Machine-learning estimates, not calculations

compound	functional	ideal work of separation (W$_{sep}$) [J/m^2]
film of tetragonal MnAl(001) on tetragonal Mo$_3$B$_2$(110)	ML-predicted r2SCAN+rVV10	5.1